{"compound": "a-Ca0.7La0.3O1.15/4H-SiC stack", "method": "ML-r2SCAN with hybrid band edges", "remark": "a learned potential made the glass; this method failed a lab check", "conduction band offset (insulator relative to the semiconductor) [eV]": -0.5}
{"compound": "a-BaTiO3/GaN stack", "method": "ML-r2SCAN with hybrid band edges", "remark": "a learned potential made the glass; this method failed a lab check", "conduction band offset (insulator relative to the semiconductor) [eV]": 1.8}
{"compound": "amorphous Be0.9Ti0.1O1.1 on GaN", "method": "ML-r2SCAN with hybrid band edges", "remark": "a learned potential made the glass; this method failed a lab check", "conduction band offset (insulator relative to the semiconductor) [eV]": 2.0}
{"compound": "amorphous Si0.7Ga0.3O1.85 on InAlAs2", "method": "ML-r2SCAN with hybrid band edges", "remark": "a learned potential made the glass; this method failed a lab check", "conduction band offset (insulator relative to the semiconductor) [eV]": 2.0}
{"compound": "a-HfSrO3/monolayer MoS2 stack", "method": "ML-r2SCAN with hybrid band edges", "remark": "a learned potential made the glass; this method failed a lab check", "conduction band offset (insulator relative to the semiconductor) [eV]": 3.5}
{"compound": "a-Al0.6Mg0.4O1.3/GaN stack", "method": "ML-r2SCAN with hybrid band edges", "remark": "a learned potential made the glass; this method failed a lab check", "conduction band offset (insulator relative to the semiconductor) [eV]": 2.0}
{"compound": "a-Hf0.7Zn0.3O1.7/GaN stack", "method": "ML-r2SCAN with hybrid band edges", "remark": "a learned potential made the glass; this method failed a lab check", "conduction band offset (insulator relative to the semiconductor) [eV]": 1.5}
{"compound": "a-Zr0.9Ta0.1O2.05/4H-SiC stack", "method": "ML-r2SCAN with hybrid band edges", "remark": "a learned potential made the glass; this method failed a lab check", "conduction band offset (insulator relative to the semiconductor) [eV]": 0.3}
{"compound": "amorphous Zr0.7Ga0.3O1.59N0.18 on 4H-SiC", "method": "ML-r2SCAN with hybrid band edges", "remark": "a learned potential made the glass; this method failed a lab check", "conduction band offset (insulator relative to the semiconductor) [eV]": 0.2}
{"compound": "amorphous Ti0.9Nb0.1O1.25N0.53 on 4H-SiC", "method": "ML-r2SCAN with hybrid band edges", "remark": "a learned potential made the glass; this method failed a lab check", "conduction band offset (insulator relative to the semiconductor) [eV]": -0.9}
{"compound": "a-LaO0.91N0.39/Ge stack", "method": "ML-r2SCAN with hybrid band edges", "remark": "a learned potential made the glass; this method failed a lab check", "conduction band offset (insulator relative to the semiconductor) [eV]": 1.4}
{"compound": "a-Hf0.7Al0.3O1.85/4H-SiC stack", "method": "ML-r2SCAN with hybrid band edges", "remark": "a learned potential made the glass; this method failed a lab check", "conduction band offset (insulator relative to the semiconductor) [eV]": 1.0}
{"compound": "amorphous Ti0.6Si0.4O2 on Si", "method": "ML-r2SCAN with hybrid band edges", "remark": "a learned potential made the glass; this method failed a lab check", "conduction band offset (insulator relative to the semiconductor) [eV]": 0.7}
{"compound": "a-Al0.8Si0.2O1.6/Si stack", "method": "ML-r2SCAN with hybrid band edges", "remark": "a learned potential made the glass; this method failed a lab check", "conduction band offset (insulator relative to the semiconductor) [eV]": 1.7}
{"compound": "a-Hf0.7Al0.3O1.85/SiGe3 stack", "method": "ML-r2SCAN with hybrid band edges", "remark": "a learned potential made the glass; this method failed a lab check", "conduction band offset (insulator relative to the semiconductor) [eV]": 2.5}
{"compound": "a-Ga0.5Si0.5O1.5N0.17/GaSb stack", "method": "ML-r2SCAN with hybrid band edges", "remark": "a learned potential made the glass; this method failed a lab check", "conduction band offset (insulator relative to the semiconductor) [eV]": 1.6}
{"compound": "amorphous Sc0.7Zr0.3O1.2N0.3 on InAs", "method": "ML-r2SCAN with hybrid band edges", "remark": "a learned potential made the glass; this method failed a lab check", "conduction band offset (insulator relative to the semiconductor) [eV]": 2.8}
{"compound": "a-Ti0.8Sc0.2O1.38N0.35/4H-SiC stack", "method": "ML-r2SCAN with hybrid band edges", "remark": "a learned potential made the glass; this method failed a lab check", "conduction band offset (insulator relative to the semiconductor) [eV]": -0.8}
{"compound": "a-AlPrO3/InP stack", "method": "ML-r2SCAN with hybrid band edges", "remark": "a learned potential made the glass; this method failed a lab check; 4f levels left out", "conduction band offset (insulator relative to the semiconductor) [eV]": 2.7}
{"compound": "a-Sc0.5Zr0.5O1.5P0.17/GaN stack", "method": "ML-r2SCAN with hybrid band edges", "remark": "a learned potential made the glass; this method failed a lab check", "conduction band offset (insulator relative to the semiconductor) [eV]": 1.6}
{"compound": "amorphous Er2Si2O7 on InAs", "method": "ML-r2SCAN with hybrid band edges", "remark": "a learned potential made the glass; this method failed a lab check; 4f levels left out", "conduction band offset (insulator relative to the semiconductor) [eV]": 4.1}
{"compound": "a-Nb0.9Ca0.1O2.35/GaN stack", "method": "ML-r2SCAN with hybrid band edges", "remark": "a learned potential made the glass; this method failed a lab check", "conduction band offset (insulator relative to the semiconductor) [eV]": 0.9}
{"compound": "a-Si2Tb2O7/GaN stack", "method": "ML-r2SCAN with hybrid band edges", "remark": "a learned potential made the glass; this method failed a lab check; 4f levels left out", "conduction band offset (insulator relative to the semiconductor) [eV]": 2.8}
{"compound": "a-Ge0.8Sc0.2O1.9/Si stack", "method": "ML-r2SCAN with hybrid band edges", "remark": "a learned potential made the glass; this method failed a lab check", "conduction band offset (insulator relative to the semiconductor) [eV]": 0.7}
{"compound": "amorphous Ga0.9Ca0.1O1.45 on 4H-SiC", "method": "ML-r2SCAN with hybrid band edges", "remark": "a learned potential made the glass; this method failed a lab check", "conduction band offset (insulator relative to the semiconductor) [eV]": -0.9}
{"compound": "a-Sm0.6Ga0.4O1.5/4H-SiC stack", "method": "ML-r2SCAN with hybrid band edges", "remark": "a learned potential made the glass; this method failed a lab check; 4f levels left out", "conduction band offset (insulator relative to the semiconductor) [eV]": -0.2}
{"compound": "a-Ti0.9Ta0.1O2.05/4H-SiC stack", "method": "ML-r2SCAN with hybrid band edges", "remark": "a learned potential made the glass; this method failed a lab check", "conduction band offset (insulator relative to the semiconductor) [eV]": -0.3}
{"compound": "amorphous Zr0.6Zn0.4O1.7 on GaN", "method": "ML-r2SCAN with hybrid band edges", "remark": "a learned potential made the glass; this method failed a lab check", "conduction band offset (insulator relative to the semiconductor) [eV]": 1.3}
{"compound": "a-Al0.5Si0.5O1.5N0.17/GaN stack", "method": "ML-r2SCAN with hybrid band edges", "remark": "a learned potential made the glass; this method failed a lab check", "conduction band offset (insulator relative to the semiconductor) [eV]": 3.4}
{"compound": "a-SmNO4/SiGe stack", "method": "ML-r2SCAN with hybrid band edges", "remark": "a learned potential made the glass; this method failed a lab check; 4f levels left out", "conduction band offset (insulator relative to the semiconductor) [eV]": 1.7}
{"compound": "a-Y0.8Ti0.2O1.6/Si stack", "method": "ML-r2SCAN with hybrid band edges, after melting in r2SCAN", "remark": "this method failed a lab check", "conduction band offset (insulator relative to the semiconductor) [eV]": 1.4}
{"compound": "a-Dy0.6Si0.4O1.24N0.31/4H-SiC stack", "method": "ML-r2SCAN with hybrid band edges", "remark": "a learned potential made the glass; this method failed a lab check; 4f levels left out", "conduction band offset (insulator relative to the semiconductor) [eV]": 1.1}